Machine-learning estimates, not calculations

Formula	Symmetry	System	Theory	Remark	Result
ZnGaInO4	P2/m	Al_{In}-La_{In} complex, an ordered alloy	ML-predicted HSE	-	binding energy (positive if they attract) (Fermi level at mid-gap) 0.15 eV
diamond cubic Si	-	Ag_{Si}-C_{Si} complex	estimated HSE	-	binding energy (positive if they attract) (Ag_Si(+1) + C_Si(0) → Ag_Si–C_Si(+1)) 0.72 eV
tetragonal TiSrO3	-	Ca_{Ti}-Si_{Sr} complex	estimated HSE	-	binding energy (positive if they attract) (Fermi level at mid-gap) 0.6 eV
beta-Si3N4	-	Nb_{Si}-Ti_{Si} complex	estimated HSE	shallow levels aren't counted	transition level below conduction band (-1/-2) 1 eV
zinc-blende SiGe	F-43m	Ga on Si's site next to vanadium (V, which isn't a vacancy) on Ge's site, an ordered alloy	estimated HSE	-	binding energy (positive if they attract) (between neutral defects) 1.64 eV
hexagonal La2O3	P-3m1	In on La's site next to interstitial Cl	ML-HSE	-	binding energy (positive if they attract) (between neutral defects) 0.59 eV
wurtzite GaN	P63mc	K on Ga's site next to interstitial C	ML-estimated HSE	shallow levels aren't counted	transition level above valence band (+1/0) 0.75 eV
ZnO	P63mc	C migration by the interstitial mechanism, wurtzite, charge -2	ML-r²SCAN	-	migration barrier 1.44 eV
β-Ga2O3	-	Fe_{Ga}-Na_{i} complex	ML-HSE	-	binding energy (positive if they attract) (between neutral defects) 1.06 eV
zinc-blende AlAs	-	diffusion of Al-site Ta via Al vacancies, -2 charge state	ML-estimated r²SCAN	-	migration barrier 2.03 eV
zinc-blende GaP	-	W interstitial migration, +4 charge state	ML-estimated r²SCAN	-	migration barrier 1.98 eV
bixbyite Sc2O3	-	C_{i}-F_{i} complex	ML-estimated HSE	-	binding energy (positive if they attract) (C_i(-2) + F_i(-1) → C_i–F_i(-3)) -0.04 eV
4H-SiC	P63mc	N on C's site next to interstitial Cu	estimated HSE	shallow levels aren't counted	transition level above valence band (+2/0) 1.9 eV
α-quartz SiO2	P3221	Lu on Si's site next to N on O's site	surrogate HSE	-	binding energy (positive if they attract) (Fermi level at the conduction band's bottom) -1.56 eV
2H-AlN	-	O_{N}-Si_{N} complex	ML-predicted HSE	-	binding energy (positive if they attract) (O_N(+1) + Si_N(-1) → O_N–Si_N(0)) 0.74 eV
alpha-Al2O3	R-3c	Fe_{i}-Na_{i} complex	estimated HSE	-	binding energy (positive if they attract) (Fe_i(+3) + Na_i(+1) → Fe_i–Na_i(+4)) -0.97 eV
diamond-cubic Ge	-	Fe_{i}-Fe_{i} complex	estimated HSE	-	binding energy (positive if they attract) (between neutral defects) 0.32 eV
Si2N2O	Cmc21	S on N's site next to Sr on Si's site	ML-predicted HSE	-	binding energy (positive if they attract) (S_N(+1) + Sr_Si(-2) → S_N–Sr_Si(-1)) 2.25 eV
MgO	Fm-3m	Re migration by the vacancy mechanism, rock-salt, on Mg's site, paired with a vacancy of Mg, charge +3	ML-estimated r²SCAN	-	migration barrier 3.52 eV
C-type Y2O3	-	C_{O}-Nb_{Y} complex	surrogate HSE	shallow levels aren't counted	transition level above valence band (+4/+3) 2.3 eV
zinc-blende ZnTe	-	Mg interstitial migration, neutral	ML-r²SCAN	-	migration barrier 0.96 eV
zinc-blende GaAs	-	Cr_{i}-Ni_{i} complex	ML-predicted HSE	shallow levels aren't counted	transition level above valence band (+2/+1) 0.14 eV
monoclinic HfO2	P21/c	vacancy of Hf next to interstitial Be	ML-estimated HSE	-	binding energy (positive if they attract) (v_Hf(-1) + Be_i(+2) → v_Hf–Be_i(+1)) 2.73 eV
fluorite CaF2	-	complex formed by a vacancy on the Ca sublattice and vanadium at an interstitial site	surrogate HSE	shallow levels aren't counted	transition level above valence band (0/-1) 6.58 eV
bixbyite In2O3	-	diffusion of In-site Cd via In vacancies, -4 charge state	ML-predicted r²SCAN	-	migration barrier 2.13 eV
cassiterite (SnO2)	-	Al_{Sn}-F_{i} complex	ML-HSE	shallow levels aren't counted	transition level above valence band (0/-1) 1.13 eV
h-BN	-	Ge_{B}-I_{N} complex	ML-estimated HSE	-	binding energy (positive if they attract) (Ge_B(+1) + I_N(+2) → Ge_B–I_N(+3)) -1.63 eV
rhombohedral TaLiO3	-	Lu interstitial migration, +3 charge state	ML-predicted r²SCAN	-	migration barrier 2.98 eV
ordered ferroelectric Hf0.5Zr0.5O2	-	N interstitial migration, +1 charge state	estimated HSE	-	migration barrier 1.49 eV
m-ZrO2	-	Be_{Zr}-Mn_{i} complex	estimated HSE	shallow levels aren't counted	transition level above valence band (+2/+1) 1.65 eV
molybdenite (MoS2)	P63/mmc	Na_{Mo}-Y_{Mo} complex	ML-predicted HSE	shallow levels aren't counted	transition level above valence band (-1/-2) 0.38 eV
cubic ZnSe	-	N_{Se}-O_{i} complex	estimated HSE	-	binding energy (positive if they attract) (Fermi level at the conduction band's bottom) 0.53 eV